These calculated values have been blurred a little, so none is exact

Task: estimate the approximate HSE06 result for the H_i defect in the first coordination shell of the V_Hf defect in polar orthorhombic HfO2 (remark: the host may rearrange around v_Hf–H_i(+2); a lower state of v_Hf–H_i(+2) may be missing; v_Hf(0) can rearrange into a lower defect; the host may rearrange around v_Hf(0); v_Hf can rearrange into a lower defect).
Answer: binding energy for v_Hf(0) + H_i(+1) + h⁺ → v_Hf–H_i(+2) 1.91 eV

Task: estimate the approximate HSE06 result for a vacancy on the carbon site next to interstitial hydrogen in 4H-SiC in P63mc.
Answer: binding energy for v_C(0) + H_i(-1) → v_C–H_i(-1) 1.21 eV